Within ML-r2SCAN+rVV10 with HSE06 band edges, Ru(0001) on Li3PO4(110) (lithiophosphate structure) is found to have a ΦBn of 4.6 eV.
Ni(111) on C(001) (diamond structure) was studied in ML-r2SCAN+rVV10 with HSE06 band edges, where its ΦBn equals 4.4 eV.